Surrogate-model predictions

We ran surrogate HSE06 on P at a site normally held by O directly beside a single Ta atom replacing Hf in HfO2 (Pca21) (remark: shallow levels aren't counted) and found that its transition level above valence band (-3/-4) is 5.49 eV.